Machine-learning estimates, not calculations

Compound & Functional & Remark & Result \\
\hline
bcc Li(100)/cubic Ir(111) interface & ML-predicted r2SCAN+rVV10 & - & separation work 3.39 J/m² \\
hexagonal Hf(10$\bar{1}$0)/hexagonal Ti$_{2}$GaC(0001) interface & ML-predicted r2SCAN+rVV10 & - & separation work 3.92 J/m² \\
cubic SnF$_{3}$(100)/rock-salt MgO(100) interface & ML-predicted r2SCAN+rVV10 & - & separation work 0.47 J/m² \\
tetragonal Fe$_{2}$B(101)/tetragonal NbTe$_{4}$(100) interface & ML-predicted r2SCAN+rVV10 & - & separation work 1.37 J/m² \\
monoclinic YTaO$_{4}$(001)/cubic RuSi(100) interface & ML-predicted r2SCAN+rVV10 & - & separation work 1.28 J/m² \\
I4/m Nb5Se4(110) on P21/m Nb2Se3(10-1) & ML-predicted r2SCAN+rVV10 & - & separation work 0.52 J/m² \\
hexagonal NaO(10$\bar{1}$0)/TiO$_{2}$(100) [P4$_{2}$/mnm] interface & ML-predicted r2SCAN+rVV10 & - & separation work 1.17 J/m² \\
hexagonal TaSi$_{2}$(10$\bar{1}$0)/cubic ThN(100) interface & ML-predicted r2SCAN+rVV10 & - & separation work 2.45 J/m² \\
tetragonal Sn(110)/hexagonal CaAgP(10$\bar{1}$0) interface & ML-predicted r2SCAN+rVV10 & this method failed a lab check: work of separation & separation work 1.46 J/m² \\
tetragonal Ti$_{5}$Si$_{4}$(100)/hexagonal Zn(0001) interface & ML-predicted r2SCAN+rVV10 & - & separation work 2.48 J/m² \\
orthorhombic LaRh(001)/trigonal Ag$_{2}$F(10$\bar{1}$0) interface & ML-predicted r2SCAN+rVV10 & - & separation work 2.94 J/m² \\
Ba(110) on KCl(110) (rock salt structure) & ML-predicted r2SCAN+rVV10 & this method failed a lab check: a work of adhesion's change between two substrates & ideal work of separation (W$_{sep}$) 0.41 J/m² \\